Estimated by a model fitted to DFT

Crystal & Theory & Remark & Result \\
\hline
Pd(111)/Ti₂N(101) interface & estimated r2SCAN+rVV10 & this method has passed no lab check, and failed one on pairs that react & interface separation energy 4.1 J/m^2 \\
I4/mcm W5Si3(100) on I-42d SiO2(001) & estimated r2SCAN+rVV10 & this method failed a lab check: work of separation & work of separation per unit area 2.2 J/m^2 \\
TlErS₂(0001) covered by Ba₂SnO₄(001) & estimated r2SCAN+rVV10 & - & work of separation per unit area 0.2 J/m^2 \\
Cd(101̄0) covered by Ni₂Ge(100) & estimated r2SCAN+rVV10 & - & work of separation per unit area 2 J/m^2 \\
Ti₂N(111) covered by TiAl(001) & estimated r2SCAN+rVV10 & - & work of separation per unit area 4.8 J/m^2 \\
P63/mmc Mg(10-10) on Fm-3m RaF2(111) & estimated r2SCAN+rVV10 & this method failed a lab check: work of separation & work of separation per unit area 0.6 J/m^2 \\
Rb₂Se(111) covered by BaF₂(111) & estimated r2SCAN+rVV10 & - & work of separation per unit area 0.2 J/m^2 \\
Sr₂NI(0001) covered by Pt₂Si(101) & estimated r2SCAN+rVV10 & this method failed a lab check: work of separation & work of separation per unit area 0.5 J/m^2 \\
BPO₄(100) covered by TmIn₃(100) & estimated r2SCAN+rVV10 & this method failed a lab check: work of separation & work of separation per unit area 0.9 J/m^2 \\
Fm-3m RbBr(100) on I4/mmm Ca4Sb2O(001) & estimated r2SCAN+rVV10 & - & work of separation per unit area 0.6 J/m^2 \\
Fm-3m ThSe(100) on I-42d AgAlSe2(110) & estimated r2SCAN+rVV10 & this method failed a lab check: work of separation & work of separation per unit area 1 J/m^2 \\
cubic SrZrO₃(100) covered by Fe(100) & estimated r2SCAN+rVV10 & this method failed a lab check: work of separation & work of separation per unit area 2.5 J/m^2 \\
GeAsSe(001) covered by ScS(100) & estimated r2SCAN+rVV10 & this method failed a lab check: work of separation & work of separation per unit area 0.8 J/m^2 \\
MgSe₂(100) covered by Ca₄Sb₂O(001) & estimated r2SCAN+rVV10 & - & work of separation per unit area 0.7 J/m^2 \\
Al3Sc(111) on Sr-ended SrZrO3(010) (orthorhombic perovskite structure) & estimated r2SCAN+rVV10 & this method failed a lab check: a work of adhesion's change between two substrates & interface separation energy 1.1 J/m^2 \\
TiC(100) covered by TaN(101̄1) (P6̄m2) & estimated r2SCAN+rVV10 & - & work of separation per unit area 3.6 J/m^2 \\